{"compound": "Li2ZnSiO4", "space_group": "Pmn21", "method": "ML-DFT-r2SCAN", "electron Fröhlich parameter α_e": 1.73}
{"compound": "Cu2TiHf3", "space_group": "P4mm, no. 99", "method": "ML-DFT-r2SCAN", "daylight transmission at 10 nm thickness [%]": 19.5}
{"compound": "Sr4La3Sb4", "space_group": "Immm, no. 71", "method": "ML-DFT-r2SCAN", "bare Drude plasma energy [eV]": 1.85}
{"compound": "Pt4PdBi20In7", "space_group": "P4/mmm, no. 123", "method": "ML-r²SCAN+rVV10", "λ × ρ_0 [×10⁻¹⁶ Ω m²]": 26.1}
{"compound": "La2LiSrO6", "space_group": "P-1, no. 2", "method": "ML-DFT-r2SCAN", "theoretical density [g/cc]": 5.41}
{"compound": "Ag2La3Si4", "space_group": "C2/m, no. 12", "method": "ML-DFT-r2SCAN", "elastic tensor component C13 [GPa]": 48}
{"compound": "TiZrPt2O6", "space_group": "P4mm, no. 99", "method": "ML-DFT-r2SCAN", "max. thickness-mode k² [%]": 2.54}
{"compound": "Rh5Hg2Fe3Cd3Eu2O20", "space_group": "I-4, no. 82", "method": "ML-r²SCAN+U", "vibrational Helmholtz energy A_vib at 50 K [meV atom⁻¹]": 59.3}
{"compound": "UGd3K3Se8", "space_group": "P1, no. 1", "method": "ML-r²SCAN+rVV10", "atomic volume [Å³/atom]": 30.9}
{"compound": "K2USi2O8", "space_group": "P-3, no. 147", "method": "ML-r²SCAN+U shifted to the HSE06 gap", "long-wavelength Δn": 0.0227}
{"compound": "SnCo2Ta2MgY2O14", "space_group": "P3, no. 143", "method": "ML-r²SCAN+U shifted to the HSE06 gap", "n_c(589 nm)": 2.12}
{"compound": "Sn2O2HCl", "space_group": "C2/m, no. 12", "method": "ML-r²SCAN+rVV10", "theoretical density [g/cc]": 4.69}
{"compound": "Sc3B4Au9", "space_group": "P63/mcm", "method": "ML-DFT-r2SCAN", "Im ε_inter at ħω = 1.5 eV": 20.4}
{"compound": "Ga2MgSrGe", "space_group": "Imm2, no. 44", "method": "ML-DFT-r2SCAN", "⟨ε_2^inter⟩ (800–2500 nm)": 24.1}
{"compound": "BeHg3Cd3O7HBr", "space_group": "Cm, no. 8", "method": "ML-r²SCAN+rVV10", "elastic modulus [GPa]": 43.2}
{"compound": "YSiTe3", "space_group": "P-1, no. 2", "method": "ML-r²SCAN+rVV10", "elastic modulus [GPa]": 33.5}
{"compound": "Co8Zr3Li", "space_group": "R3m, no. 160", "system": "V(Li) (q = 0), Li-rich", "method": "ML-DFT-r2SCAN", "formation energy before geometry optimization [eV]": 1.61}
{"compound": "CuLaCa2F8", "space_group": "I4/mmm, no. 139", "method": "ML-DFT-r2SCAN", "double refraction": 0.012}
{"compound": "Au3TiLa2As4", "space_group": "P-4m2, no. 115", "method": "ML-DFT-r2SCAN", "Im ε_inter at ħω = 1.25 eV": 19.0}
{"compound": "CrLaBaO4", "space_group": "I4mm, no. 107", "method": "ML-PBEsol+U", "total intensity of the IR-active modes [km/mol]": 6780}
{"compound": "Ti8Ga3N6", "space_group": "P-6m2, no. 187", "method": "ML-DFT-r2SCAN", "density of states at the Fermi energy [per eV per atom]": 0.436}
{"compound": "SrTeSe2", "space_group": "Pm, no. 6", "system": "Br(Se)", "method": "ML-r²SCAN+rVV10 with HSE06 band edges", "remark": "further charges may be stable", "E_CBM - E(0/+) [eV]": 0.00}
{"compound": "Cs2RuCl5F", "space_group": "I4mm", "method": "ML-r²SCAN+rVV10 shifted to the HSE06 gap", "ideal solar cell efficiency η (thickness L = 0.5 μm, direct absorption) [%]": 3.9}
{"compound": "Au5Ag3", "space_group": "Cmmm, no. 65", "method": "ML-DFT-r2SCAN", "product of resistivity and electron mean free path along the least favourable axis [×10⁻¹⁶ Ω m²]": 10.9}